Co3Fe11AlNa4O25 [R3, #146]; ML-r²SCAN+U; distance to the next valence band of its spin 0.013 eV
PuI2Cl6 [C2/c]; ML-r²SCAN+rVV10; distance to the next valence band of its spin 0.046 eV
Na2PuScSe3S6 [P2]; ML-r²SCAN+rVV10; distance to the next valence band of its spin 0.055 eV
Pt3FeRbO8 [P4/m, #83]; ML-DFT-r2SCAN; distance to the next valence band of its spin 0.017 eV
NaSrScMoO6 [Pc]; ML-r²SCAN+U; distance to the next valence band of its spin 0.000 eV
MnKCsF4 [P2_1/m, #11]; ML-r²SCAN+U+rVV10; distance to the next valence band of its spin 0.020 eV
IrFr2ICl5 [I4mm, #107]; ML-r²SCAN+rVV10; distance to the next valence band of its spin 0.010 eV
VInZn2O6 [C2/c, #15]; ML-DFT-r2SCAN; distance to the next valence band of its spin 0.016 eV
WCrCoO6 [P4_2nm, #102]; ML-r²SCAN+U; distance to the next valence band of its spin 0.004 eV
NiMg6Ba2Te3O18 [I4/m, #87]; ML-r²SCAN+U; distance to the next valence band of its spin 0.048 eV
MoSc2O6 [P-31m, #162]; ML-r²SCAN+U; distance to the next valence band of its spin 0.123 eV
VScKBr6 [C2, #5]; ML-r²SCAN+U+rVV10; distance to the next valence band of its spin 0.007 eV
NaCaCeCl6 [P-31c]; ML-r²SCAN+U; distance to the next valence band of its spin 0.000 eV
CaNpO4 [R-3m]; ML-DFT-r2SCAN; distance to the next valence band of its spin 0.788 eV
PbCrTi3Sr3O13 [Cc, #9]; ML-DFT-r2SCAN; distance to the next valence band of its spin 0.015 eV
OsTiCs4Cl8F4 [P-1, #2]; ML-r²SCAN+rVV10; distance to the next valence band of its spin 0.569 eV
RbNpTe2 [R-3m]; ML-r²SCAN+rVV10; distance to the next valence band of its spin 0.048 eV
ZnVO5Au [C2/c, #15]; ML-r²SCAN+U; distance to the next valence band of its spin 0.140 eV
Fe3La3N5 [P-1, #2]; ML-DFT-r2SCAN; distance to the next valence band of its spin 0.098 eV
YCeTeSeF2 [P4mm, #99]; ML-DFT-r2SCAN; distance to the next valence band of its spin 0.218 eV
V2(PO4)3 [P21/c]; ML-r²SCAN+U; distance to the next valence band of its spin 0.000 eV
Ca2CrFrCl8 [P-3, #147]; ML-r²SCAN+U+rVV10; distance to the next valence band of its spin 0.014 eV
NiICl [P6_3mc, #186]; ML-r²SCAN+U+rVV10; distance to the next valence band of its spin 0.005 eV
Mo3Ga6Zr4Gd2O29 [Pca2_1, #29]; ML-r²SCAN+U; distance to the next valence band of its spin 0.000 eV
Mg4MnTe5 [I-4]; ML-r²SCAN+rVV10; distance to the next valence band of its spin 0.006 eV
Sr4Fe3Se10 [C2]; ML-r²SCAN+rVV10; distance to the next valence band of its spin 0.069 eV
Cd2FeMnO5 [Pnma]; ML-r²SCAN+U; distance to the next valence band of its spin 0.007 eV
Sn3CrO6 [R-3]; ML-r²SCAN+U; distance to the next valence band of its spin 0.096 eV
OsSe3O9 [Cc, #9]; ML-DFT-r2SCAN; distance to the next valence band of its spin 0.041 eV
PuCsH2F8 [P-1, #2]; ML-r²SCAN+rVV10; distance to the next valence band of its spin 0.076 eV
Hf3Cr3Ag3Sn2Se16 [Imma]; ML-DFT-r2SCAN; distance to the next valence band of its spin 0.005 eV
RbVO5As [Pna2_1, #33]; ML-r²SCAN+U; distance to the next valence band of its spin 0.000 eV